Approximate values: calculated results with some random noise added.

For the metastable transition level above valence band (0/-1) of La on Hf's site next to Y on Hf's site in HfO2 (Pca21), approximate r2SCAN meta-GGA yields about 0.6 eV.
The segregation energy (from the interior of Al0.5Ga0.5As) obtained with approximate HSE06 hybrid DFT for the Se-on-As substitutional defect at the interface of Al0.5Ga0.5As on (001)-oriented GaAs (1.56×10¹⁴ per cm²) is about 0.04 eV.
The approximate HSE06 hybrid DFT conduction band offset (In0.5Ga0.5P less GaAs) for the In0.5Ga0.5P/GaAs(001) heterojunction is 0.21 eV.
The lowest energy found relative to the nearest pair (charge -4, 4.56 Å apart) that approximate r2SCAN meta-GGA assigns to the Ca_{Zr}-Ca_{Zr} complex in monoclinic ZrO2 is about -0.11 eV.
For the hole barrier for Ru on a GaN(10-10) substrate (remark: this method failed its lab check), the approximate r2SCAN with HSE06 band edges value is about 1.93 eV.
